Wherever a method is named below, the value is a machine-learned estimate of what it would give, not a calculation or measurement. Some random noise has been added.

Modelling the (Cl_O–Oᵢ) defect complex in zircon (ZrSiO₄) with ML-HSE06, one finds that the binding energy of the complex for neutral pair from neutral constituents (positive = bound) is 2.56 eV.
Q: What is the ML-HSE06 E$_{bind}$ (> 0 is attractive) for neutral pair from neutral constituents for As$_{\mathrm{La}}$–Co$_{\mathrm{La}}$ in A-lanthanum oxide? A: about 0.5 eV.
For Si substituting for S adjacent to an adsorbed Fe atom in 1L molybdenum disulfide, the ML-HSE06 association energy (energy released on pairing, with all species neutral) is 2.6 eV.
Result for a vacancy of Mo next to Hf on Mo's site in 2H-MoS2 (P63/mmc), ML-HSE06 level, binding energy of the complex (neutral pair from neutral constituents, positive = bound): 0.3 eV.
Entry for a N interstitial paired with a Ni interstitial in cubic ZnS: ML-HSE06 association energy (neutral pair from neutral constituents, positive means attraction) = 3.4 eV.
For Ag on Ti's site next to Cu on Ti's site in rutile TiO2 (P42/mnm), we find the ML-HSE06 binding energy (neutral pair from neutral constituents, > 0 is attractive) to be -0.21 eV.
At the ML-HSE06 level, the pair binding energy (energy released on pairing) for neutral pair from neutral constituents for the (Sn(Ce) + Cuᵢ) complex in ceria (ceric oxide) (Fm-3m) is 0.78 eV.
In this work, the binding energy (positive if they attract) (between neutral defects) for Sr on Hf's site next to interstitial W in HfO2 (Pca21) at the ML-HSE06 level is 5.72 eV.
Here the E_bind for neutral defects (positive means attraction) for interstitial B next to interstitial Pt in 3C-SiC (F-43m) is given by ML-HSE06 as 2.3 eV.
In ML-HSE06, the association energy for neutral pair from neutral constituents (positive = bound) associated with a complex of oxygen-site silicon and a vacancy on the oxygen sublattice (SiO–VO) in ZnO (zinc oxide) is 1.8 eV.
For H_i-Ta_i in 2H-WSe2 (P63/mmc, no. 194), we find the ML-HSE06 binding energy Eb (neutral pair from neutral constituents, positive means attraction) to be 2.6 eV.
Based on ML-HSE06, the pair binding energy (isolated defects minus complex) for neutral defects for a defect pair of silver at the aluminum position and gold at the aluminum position in B3 AlAs is estimated at 0.5 eV.
Estimated binding energy for an adsorbed Au atom next to a single Fe adatom in 1L molybdenum disulfide (remark: all defects neutral) (ML-HSE06): about 2.3 eV.
With exchange and correlation described by ML-HSE06, the binding energy of the complex (positive means attraction) for neutral pair from neutral constituents for the V$_\text{Zn}$–F$_\text{Se}$ center in cubic ZnSe is 2.6 eV.
We consider the (H$_{i}$ + S$_{O}$) complex in monoclinic HfO$_2$, for which the ML-HSE06 binding energy (positive if they attract) (between neutral defects) is 0.1 eV.
